Property summary for EuAgSbS3: ML-estimated band gap, 1.6 electron volts.
La1.94Eu0.06AlN3 possesses an ML-estimated bandgap of 2.99 electron-volts.
Right, the ML-estimated energy of formation of GdCd2 is -0.44 eV per atom.
The ML-estimated Young's modulus E of Ti6Mo4C7N3 is 487 GPa at ambient temperature.